Machine-learning estimates, not calculations

* Co(0001)/Li2SiO3(100): estimated r2SCAN+rVV10 (remark: this method failed a lab check: a work of adhesion's change between two substrates) ideal work of separation (W_sep) 0.6 J/m2
* V2AlC(0001)/NdZn(111): estimated r2SCAN+rVV10 separation work 3.4 J/m2
* LaRu2(100)/TiSb2(101): estimated r2SCAN+rVV10 separation work 2.7 J/m2
* CrO2(100)/YP(100): estimated r2SCAN+rVV10 separation work 1.5 J/m2
* V3Sn(100)/Pt(110): estimated r2SCAN+rVV10 separation work 5.4 J/m2
* I4/mmm WSi2(101) on R-3m CuFeO2(01-12): estimated r2SCAN+rVV10 (remark: this method failed a lab check: work of separation) separation work 1.9 J/m2
* Ni(001)/MgWO4(−111): estimated r2SCAN+rVV10 (remark: this method failed a lab check: a work of adhesion's change between two substrates) ideal work of separation (W_sep) 1.3 J/m2
* TiSi2(021) (Cmcm)/LaCuO2(01-12): estimated r2SCAN+rVV10 (remark: this method failed a lab check: work of separation) separation work 1.4 J/m2
* ZrMo2(111)/Pt5Se4(001): estimated r2SCAN+rVV10 separation work 3.3 J/m2
* P-421m BaTe3(100) on Pnma CsPbBr3(010): estimated r2SCAN+rVV10 separation work 0.5 J/m2
* LuPd(100)/MgWO4(010): estimated r2SCAN+rVV10 (remark: this method failed a lab check: work of separation) separation work 2.4 J/m2
* CuAl(001)/TmIn3(100): estimated r2SCAN+rVV10 separation work 2.4 J/m2